Surrogate-model predictions for possibly hypothetical materials:

We ran ML-r²SCAN on a neutral O vacancy in CaPbCdZrO6 (space group R3) and found that its change of the net moment by a vacancy is 0.000 μB.

When a neutral Ni-site vacancy in Ta2NiMg3 (space group Pmm2, no. 25) is calculated with ML-r²SCAN, the change of the net moment by a vacancy is 0.000 μB.

We ran ML-r2SCAN+U on a neutral O vacancy in Na6SrHf2Zr6O20 (space group R-3) and found that its change of the net moment by a vacancy is 0.005 μB.

We ran ML-r²SCAN on a neutral O-site vacancy in Sr2ZrTiO6 (space group R3, no. 146) and found that its change of the net moment by a vacancy is 0.007 μB.

When a neutral Fe-site vacancy in FeAl2 (space group I4/mcm, no. 140) is calculated with ML-r²SCAN, the change of the net moment by a vacancy is 1.524 μB.

We ran ML-r²SCAN on a neutral O-site vacancy in Pb4AgRh3O14 (space group C2/m, no. 12) and found that its change of the net moment by a vacancy is -0.009 μB.

When a neutral O-site vacancy in lithium chlorite (LiClO2) (space group P2_1, no. 4) is calculated with ML-r2SCAN+rVV10, the change of the net moment by a vacancy is -0.008 μB.

When a neutral N-site vacancy in Al2N3 (space group Cm, no. 8) is calculated with ML-r²SCAN, the change of the net moment by a vacancy is 0.549 μB.

When a neutral Ag-site vacancy in Be2SiAg2Hg3SeS7 (space group P1, no. 1) is calculated with ML-r2SCAN+rVV10, the change of the net moment by a vacancy is 0.002 μB.

When a neutral Se vacancy in Au2CdSiTe2Se2 (space group Fmm2) is calculated with ML-r2SCAN+rVV10, the change of the net moment by a vacancy is -0.002 μB.

When a neutral O-site vacancy in NiP2TeO9 (space group Pnma, no. 62) is calculated with ML-r²SCAN, the change of the net moment by a vacancy is -0.001 μB.

When a neutral Se vacancy in BiGa3Se4 (space group I-42m) is calculated with ML-r²SCAN, the change of the net moment by a vacancy is -0.001 μB.